Machine-learning estimates, not calculations

| Compound | Symmetry | Case | Functional | Remark | Result |
|---|---|---|---|---|---|
| diamond cubic Si | #227 | complex of a substitutional Sb impurity and an interstitial Fe atom (Sb_Si–Fe_i) | ML-estimated hybrid DFT (HSE06) | shallow levels aren't counted | transition level above valence band (+2/+1) 0.34 eV |
| anatase (TiO2) | - | complex of a Ni-on-Ti substitution and an interstitial Fe atom (Ni_Ti–Fe_i) | ML-estimated hybrid DFT (HSE06) | - | binding energy (positive if they attract) (Ni_Ti(0) + Fe_i(+3) → Ni_Ti–Fe_i(+3)) 0.37 eV |
| zinc-blende GaAs | #216 | complex of a Nb-on-Ga substitution and a Zr-on-Ga substitution (Nb_Ga–Zr_Ga) | surrogate hybrid DFT (HSE06) | - | binding energy (positive if they attract) (Nb_Ga(+2) + Zr_Ga(+1) → Nb_Ga–Zr_Ga(+3)) -0.51 eV |
| C | Fd-3m | S on C's site next to interstitial Ni | surrogate hybrid DFT (HSE06) | - | binding energy (positive if they attract) (Fermi level at the conduction band's bottom) 2.51 eV |
| baddeleyite-type HfO2 | - | complex of an As-on-O substitution and an interstitial Cu atom (As_O–Cu_i) | estimated hybrid DFT (HSE06) | shallow levels aren't counted | transition level above valence band (0/-2) 5.02 eV |
| ordered Hf0.5Zr0.5O2 | #7 | complex of an In-on-Zr substitution and a Sc-on-Hf substitution (In_Zr–Sc_Hf), chemically ordered alloy | ML-hybrid DFT (HSE06) | shallow levels aren't counted | transition level above valence band (+2/+1) 0.41 eV |
| InGaZnO4 | #10 | complex of a Mn-on-In substitution and a Ga-site vacancy (Mn_In–V_Ga), chemically ordered alloy | ML-hybrid DFT (HSE06) | shallow levels aren't counted | transition level above valence band (-2/-3) 2.01 eV |
| sapphire (Al2O3) | - | complex of a Hf-on-Al substitution and a S-on-O substitution (Hf_Al–S_O) | ML-estimated hybrid DFT (HSE06) | - | binding energy (positive if they attract) (Hf_Al(+1) + S_O(+2) → Hf_Al–S_O(+3)) -0.54 eV |
| wurtzite AlN | - | complex of a P-on-N substitution and a S-on-N substitution (P_N–S_N) | estimated hybrid DFT (HSE06) | shallow levels aren't counted | transition level above valence band (+1/0) 5.22 eV |
| β-SiC | - | complex of a Cl-on-C substitution and a Mg-on-Si substitution (Cl_C–Mg_Si) | estimated hybrid DFT (HSE06) | - | binding energy (positive if they attract) (Cl_C(+2) + Mg_Si(-2) → Cl_C–Mg_Si(0)) 3.22 eV |
| rutile SnO2 | P42/mnm | In on Sn's site next to La on Sn's site | ML-hybrid DFT (HSE06) | - | binding energy (positive if they attract) (In_Sn(0) + La_Sn(0) → In_Sn–La_Sn(0)) 0.77 eV |
| Si2N2O | Cmc21 | C on N's site next to Zn on Si's site | ML-predicted hybrid DFT (HSE06) | - | binding energy (positive if they attract) (C_N(0) + Zn_Si(-2) → C_N–Zn_Si(-2)) -0.02 eV |
| α-quartz SiO2 | #154 | B hopping between interstitial positions, 1+ charge state | ML-hybrid DFT (HSE06) | - | migration barrier 1.69 eV |
| baddeleyite (ZrO2) | - | complex of a S-on-O substitution and a Ti-on-Zr substitution (S_O–Ti_Zr) | ML-predicted hybrid DFT (HSE06) | shallow levels aren't counted | transition level above valence band (+6/+4) 0.86 eV |
| wurtzite ZnO | #186 | complex of an Ag-on-Zn substitution and a Sc-on-Zn substitution (Ag_Zn–Sc_Zn) | ML-predicted hybrid DFT (HSE06) | shallow levels aren't counted | transition level above valence band (+1/0) 0.72 eV |
| 2H-WSe2 | - | complex of a Ti-on-W substitution and an interstitial H atom (Ti_W–H_i) | surrogate hybrid DFT (HSE06) | - | binding energy (positive if they attract) (Ti_W(-2) + H_i(+1) → Ti_W–H_i(-1)) 1.05 eV |